Q: What does ML-r2SCAN+rVV10 give for the (10-14) surface of Y6Zr2Al5Rh9 in R-3m?
A: The E_surf is 1.82 J/m2.

Q: What does ML-r²SCAN give for the (010) face of La3GeN in Cmcm?
A: The E_surf is 0.67 J/m2.

Task: estimate the ML-r2SCAN+U result for the (301) face of FeO (iron(II) oxide) in P4_2/mnm.
Answer: E_surf 0.86 J/m2

Q: What does ML-r²SCAN give for the (111) face of KTlSbF6 in Cmmm?
A: The E_surf is 0.10 J/m2.

Task: estimate the ML-PBEsol result for the (01-15) face of AlZr4S8 in R-3m.
Answer: E_surf 0.48 J/m2

Task: estimate the ML-r2SCAN+rVV10 result for the (001) face of CsTbMgTe3 in Cmcm.
Answer: E_surf 0.39 J/m2

Q: What does ML-r2SCAN+rVV10 give for the (100) face of Ag2PbSnBr2Cl4 in P2_1/c?
A: The E_surf is 0.25 J/m2.

Q: What does ML-r²SCAN give for the (210) face of Sc5TiAl4 in P4/mmm?
A: The E_surf is 1.57 J/m2.

Q: What does ML-r²SCAN give for the (10-17) face of MgGeO3 (magnesium metagermanate) in R-3?
A: The E_surf is 1.34 J/m2.

Task: estimate the ML-r²SCAN result for the (01-15) surface of Bi2SnSe in R-3m.
Answer: E_surf 0.26 J/m2

Q: What does ML-r²SCAN give for the (102) surface of AgAlO2 in I-42d?
A: The E_surf is 1.30 J/m2.

Q: What does ML-r²SCAN give for the (210) face of LiTaOsSn in F-43m?
A: The E_surf is 2.27 J/m2.

Task: estimate the ML-r2SCAN+U result for the (11-22) face of Be4NbO5 in P3m1.
Answer: E_surf 1.49 J/m2

Task: estimate the ML-PBEsol result for the (001) surface of PdAl in Pnma.
Answer: E_surf 1.55 J/m2

Q: What does ML-r2SCAN+rVV10 give for the (10-11) face of HfS (hafnium monosulfide) in P-6m2?
A: The E_surf is 2.05 J/m2.

Q: What does ML-r²SCAN give for the (20-23) surface of Ac4V6Se5S2O3 in P-6m2?
A: The E_surf is 0.96 J/m2.